{"formula": "CuAuGe", "sg": "I4/mmm", "case": "(001) surface", "xc": "ML-r2SCAN", "specific surface energy [J/m²]": 0.7}
{"formula": "B4 Ba3 Cd4 O21 Si4", "sg": "Pc, no. 7", "xc": "ML-r2SCAN", "static dielectric constant": 10}
{"formula": "Dy1 O4 Ta1", "sg": "Fmm2, no. 42", "xc": "ML-GW (G0W0@r2SCAN)", "remark": "4f levels left out", "predicted VBM–CBM gap [eV]": 5.9}
{"formula": "Ga1 Lu5 S9", "sg": "P-1, no. 2", "xc": "ML-rev-vdW-DF2", "predicted VBM–CBM gap [eV]": 1.7}
{"formula": "Al5 Pd1 Sb3", "sg": "P63/mcm, no. 193", "xc": "ML-r2SCAN", "orientation-averaged linear expansion coefficient α(300 K) [10⁻⁶/K]": 14}
{"formula": "Bi8Ga16SeS31", "sg": "P1", "case": "Sn on Se's site", "xc": "an ML model of the study of a defect (r2SCAN+rVV10, against HSE06's band edges)", "remark": "further charges may be stable", "mid-gap defect formation energy in the most favourable chemical-potential limit [eV]": 1.6}
{"formula": "As1 Ce1 Ga1 Ta2", "sg": "P4/nmm, no. 129", "xc": "ML-r2SCAN", "bulk modulus B [GPa]": 125}
{"formula": "FeCoRuGa", "sg": "F-43m", "xc": "ML-r2SCAN", "shear modulus [GPa]": 91}
{"formula": "MnTi2O6", "sg": "P42/mnm", "case": "(110) surface", "xc": "ML-r2SCAN", "ionization potential (IP) [eV]": 7.4}
{"formula": "a-Hf0.9Ta0.1O1.49P0.37 on top of GaN", "xc": "ML-r2SCAN with hybrid band edges", "remark": "a learned potential made the glass; this method failed a lab check", "E_c(insulator) - E_c(semiconductor) [eV]": 1.3}
{"formula": "monolayer Sb2Te3 on ZrSiTe", "xc": "ML-r2SCAN+rVV10", "work of adhesion W_adh for rigid separation [J/m²]": 0.3}
{"formula": "ordered BaTe0.5Se1.5", "sg": "Immm, no. 71", "xc": "ML-r2SCAN+rVV10", "predicted VBM–CBM gap [eV]": 0.0}